Approximate values from a learned model for materials that may not exist

crystal & symmetry & functional & result \\
\hline
Sc11In3Co12Pt4 & R-3m & ML-DFT-r2SCAN & optical reflectivity R at 450 nm 50.2 % \\
ZnGa5Ni & No. 123 & ML-DFT-r2SCAN & density of states at the Fermi level 0.341 per eV per atom \\
ZnInCrTe4 & No. 74 & ML-DFT-r2SCAN & elastic constant C11 86 GPa \\
La3Mn5Cr4O18 & No. 150 & ML-r2SCAN+U & magnetisation μ_0M 0.437 T \\